Machine-learning estimates, not calculations

tetragonal BaTiO3(100)/cubic Sc4C3(110)
functional: surrogate r2SCAN+rVV10
separation work: 2.77 J/m^2

hexagonal HfB2(10-11)/MAX-phase Zr2InN(0001)
functional: surrogate r2SCAN+rVV10
separation work: 4.36 J/m^2

cubic HfW2(100)/hexagonal PtSb(10-10)
functional: surrogate r2SCAN+rVV10
separation work: 3.58 J/m^2

rhombohedral Pd20Te7(01-12)/tetragonal Bi2OS2(001)
functional: surrogate r2SCAN+rVV10
remark: this method failed a lab check: work of separation
separation work: 0.87 J/m^2

Fm-3m Yb(111) on Fm-3m Co2MnGa(110)
functional: surrogate r2SCAN+rVV10
separation work: 2.69 J/m^2

Ti(0001) on LaAlO3(10−10) (rhombohedral perovskite structure)
functional: surrogate r2SCAN+rVV10
remark: this method failed a lab check: a work of adhesion's change between two substrates
ideal work of separation (W_sep): 2.23 J/m^2

N-terminated antiperovskite-structured Ti3AlN(001) with a Cd(0001) overlayer
functional: surrogate r2SCAN+rVV10
remark: this method has passed no lab check, and failed one on pairs that react
ideal work of separation (W_sep): 1.47 J/m^2

monoclinic PbTi3O7(101)/ε-GaSe(0001)
functional: surrogate r2SCAN+rVV10
separation work: 0.25 J/m^2

Ga2O3(11−20) (corundum type) with a NiAl(110) overlayer
functional: surrogate r2SCAN+rVV10
remark: this method failed a lab check: a work of adhesion's change between two substrates
ideal work of separation (W_sep): 1.61 J/m^2

hexagonal NiSb(10-11)/cubic ZnS(110)
functional: surrogate r2SCAN+rVV10
remark: this method failed a lab check: work of separation
separation work: 0.95 J/m^2

hexagonal Zr(0001)/hexagonal WN(10-10)
functional: surrogate r2SCAN+rVV10
separation work: 4.23 J/m^2

tetragonal XeIF7(001)/stannite-type Ag2ZnSnS4(001)
functional: surrogate r2SCAN+rVV10
separation work: 0.18 J/m^2

D03 Fe3Si(110)/cubic SrS(100)
functional: surrogate r2SCAN+rVV10
remark: this method failed a lab check: work of separation
separation work: 0.94 J/m^2

tetragonal Hf3Ge2(110)/pyrochlore Lu2Sn2O7(110)
functional: surrogate r2SCAN+rVV10
remark: this method failed a lab check: work of separation
separation work: 2.86 J/m^2

rhombohedral Y2C(0001)/half-Heusler YPtSb(110)
functional: surrogate r2SCAN+rVV10
remark: this method failed a lab check: work of separation
separation work: 2.28 J/m^2

inverse perovskite Ti3AlN(100)/hexagonal KSnAs(10-10)
functional: surrogate r2SCAN+rVV10
remark: this method failed a lab check: work of separation
separation work: 1.52 J/m^2